Machine-learning estimates for real and hypothetical materials (not simulated directly).

Calculations on the interface between Al and CdZnTe₂(110) with ML-r²SCAN yield an energy per unit interface area of 0.81 J/m². With ML-HSE, we obtain for the (0001) surface of rhombohedral Rb₂CrO₄ (rubidium chromium oxide) (R3̄m, no. 166) (from the bulk band edges) an ionization potential (IP) of 5.96 eV. With ML-GGA-PBEsol, we obtain for monoclinic Ba₂MnSbPtAu₈ (Cm, no. 8) an electron-phonon resistivity at 300 K of 43.9 micro-ohm cm. With ML-r²SCAN, we obtain for hexagonal Cs₂Ir₅O₁₀ (cesium iridium oxide) (P6₃/mmc, no. 194) an estimated VBM–CBM gap of 0.00 eV.